Surrogate-model predictions

* cubic FeCo(110)/trigonal Nd$_2$O$_2$Se(0001) interface: ML-r2SCAN+rVV10 (remark: this method failed a lab check: work of separation) work of separation 1.46 J/m²
* cubic ScSe(100)/tetragonal SnF$_4$(001) interface: ML-r2SCAN+rVV10 (remark: this method failed a lab check: work of separation) work of separation 2.06 J/m²
* hexagonal Re(10$\bar{1}$0)/orthorhombic RbO(011) interface: ML-r2SCAN+rVV10 (remark: this method failed a lab check: work of separation) work of separation 0.65 J/m²
* rhombohedral Ti$_5$Al$_2$C$_3$(0001)/cubic LaMg$_2$(111) interface: ML-r2SCAN+rVV10 work of separation 2.73 J/m²
* hexagonal TaGe$_2$(10$\bar{1}$1)/rhombohedral AlF$_3$(0001) interface: ML-r2SCAN+rVV10 (remark: this method failed a lab check: work of separation) work of separation 0.49 J/m²
* hexagonal BaAg$_5$(0001)/cubic TiRe(111) interface: ML-r2SCAN+rVV10 work of separation 2.7 J/m²
* cubic LuMg(100)/hexagonal PdTe(0001) interface: ML-r2SCAN+rVV10 work of separation 4.03 J/m²
* hexagonal Ti$_2$AlC(0001)/rhombohedral NaHoS$_2$(10$\bar{1}$4) interface: ML-r2SCAN+rVV10 (remark: this method failed a lab check: work of separation) work of separation 1.86 J/m²
* Pnma Pd3B(110) on I4/mmm WSi2(001): ML-r2SCAN+rVV10 work of separation 3.8 J/m²
* P6/mmm SrPd5(0001) on P4/nmm BiOCl(001): ML-r2SCAN+rVV10 (remark: this method failed a lab check: work of separation) work of separation 0.79 J/m²
* R-3 Mo3Te4(10-11) on Pbcn AlTaO4(010): ML-r2SCAN+rVV10 (remark: this method failed a lab check: work of separation) work of separation 0.49 J/m²
* monoclinic Ga$_4$GeO$_8$(001)/tetragonal PbF$_4$(001) interface: ML-r2SCAN+rVV10 work of separation 1.39 J/m²
* cubic Pd(110)/cubic RbAu(110) interface: ML-r2SCAN+rVV10 (remark: this method failed a lab check: work of separation) work of separation 1.8 J/m²
* MnP-type NiSi(210) with an Al$_3$Sc(111) overlayer: ML-r2SCAN+rVV10 (remark: this method has passed no lab check, and failed one on pairs that react) work of separation 2.65 J/m²
* P6/mmm TiB2(0001) on Pm-3m MgPd(100): ML-r2SCAN+rVV10 work of separation 4.3 J/m²
* orthorhombic Pt$_2$Ge$_3$(201)/trigonal Ni$_2$In$_3$(01$\bar{1}$1) interface: ML-r2SCAN+rVV10 work of separation 1.89 J/m²
* cubic PtAl(110)/tetragonal TiAl(110) interface: ML-r2SCAN+rVV10 work of separation 3.36 J/m²
* cubic Fe$_4$N(100)/cubic ScAuSn(110) interface: ML-r2SCAN+rVV10 (remark: this method failed a lab check: work of separation) work of separation 2.96 J/m²
* hexagonal HfB$_2$(11$\bar{2}$0)/hexagonal ZrB$_2$(10$\bar{1}$1) interface: ML-r2SCAN+rVV10 work of separation 4.09 J/m²
* P6/mmm NbAu2(10-10) on Fm-3m NaCl(100): ML-r2SCAN+rVV10 (remark: this method failed a lab check: work of separation) work of separation 0.69 J/m²
* hexagonal YB$_2$(10$\bar{1}$0)/orthorhombic YSi(001) interface: ML-r2SCAN+rVV10 work of separation 3.29 J/m²
* cubic PdGa(100)/cubic PbF$_2$(111) interface: ML-r2SCAN+rVV10 (remark: this method failed a lab check: work of separation) work of separation 0.56 J/m²
* zircon-type ZrSiO$_4$(100) with a V(110) overlayer: ML-r2SCAN+rVV10 (remark: this method failed a lab check: a work of adhesion's change between two substrates) work of separation 1.82 J/m²
* tetragonal NbGa$_3$(001)/rhombohedral La$_4$Ti$_3$O$_{12}$(10$\bar{1}$4) interface: ML-r2SCAN+rVV10 (remark: this method failed a lab check: work of separation) work of separation 1.24 J/m²